Task: estimate the ML-r²SCAN result for LiMgTa2S4Cl (P-6c2, no. 188).
Answer: in-plane (ab) hole effective mass 0.74 m_0

Task: estimate the ML-r²SCAN result for Fr2HfC3O9 (P63/m).
Answer: in-plane (ab) hole effective mass 13.1 m_0

Task: estimate the ML-r2SCAN+rVV10 result for K2RbBi (P63/mmc, no. 194).
Answer: in-plane (ab) hole effective mass 2.77 m_0

Q: What does ML-r²SCAN give for CsKRuF6 (P312, no. 149)?
A: The in-plane (ab) hole effective mass is 38 m_0.

Task: estimate the ML-r²SCAN result for CaBr6F8 (R-3).
Answer: in-plane (ab) hole effective mass 8.0 m_0

Q: What does ML-r²SCAN give for Nb2Co2InBi (I-42d, no. 122)?
A: The in-plane (ab) hole effective mass is 0.62 m_0.

Task: estimate the ML-r2SCAN+rVV10 result for RbBr2 (I4/mmm, no. 139).
Answer: in-plane (ab) hole effective mass 5.0 m_0

Q: What does ML-r²SCAN give for KIF2 (R-3m, no. 166)?
A: The in-plane (ab) hole effective mass is 2.23 m_0.

Q: What does ML-r2SCAN+rVV10 give for Y2In2SeS3 (P3m1)?
A: The in-plane (ab) hole effective mass is 0.67 m_0.

Task: estimate the ML-r²SCAN result for Mg2ZnMoO6 (R3, no. 146).
Answer: in-plane (ab) hole effective mass 2.11 m_0

Q: What does ML-r²SCAN give for LaBi(PO4)2 (P-3m1, no. 164)?
A: The in-plane (ab) hole effective mass is 2.08 m_0.

Q: What does ML-r2SCAN+rVV10 give for Rb2UO4 (rubidium monouranate) (I4/mmm, no. 139)?
A: The in-plane (ab) hole effective mass is 2.71 m_0.

Q: What does ML-r2SCAN+rVV10 give for Cs2Mg2AsP (P4mm, no. 99)?
A: The in-plane (ab) hole effective mass is 0.54 m_0.

Task: estimate the ML-r2SCAN+rVV10 result for β-KBiSe2.
Answer: in-plane (ab) hole effective mass 1.06 m_0

Task: estimate the ML-r2SCAN+rVV10 result for CsLiF2 (R-3m, no. 166).
Answer: in-plane (ab) hole effective mass 5.6 m_0

Task: estimate the ML-r2SCAN+U result for CuZnGaF6 (P-31c).
Answer: in-plane (ab) hole effective mass 20.4 m_0

Q: What does ML-r²SCAN give for YCu2AlO4 (P-3m1, no. 164)?
A: The in-plane (ab) hole effective mass is 2.88 m_0.

Task: estimate the ML-r2SCAN+U result for MnSn2O6 (R-3m, no. 166).
Answer: in-plane (ab) hole effective mass 2.52 m_0

Task: estimate the ML-r²SCAN result for CsSrAg3RuF10 (P312, no. 149).
Answer: in-plane (ab) hole effective mass 19.0 m_0

Q: What does ML-r2SCAN+rVV10 give for BiP7S12 (P-3m1, no. 164)?
A: The in-plane (ab) hole effective mass is 1.70 m_0.

Q: What does ML-r²SCAN give for LaWCrO6 (P-31c, no. 163)?
A: The in-plane (ab) hole effective mass is 5.4 m_0.

Task: estimate the ML-r2SCAN+U result for Sr3CoTa2O9 (P-3m1, no. 164).
Answer: in-plane (ab) hole effective mass 3.8 m_0

Task: estimate the ML-r2SCAN+rVV10 result for Rb2CdGeS4 (I-4, no. 82).
Answer: in-plane (ab) hole effective mass 1.77 m_0

Task: estimate the ML-r²SCAN result for V9O21(AsO4) (I-4, no. 82).
Answer: in-plane (ab) hole effective mass 4.4 m_0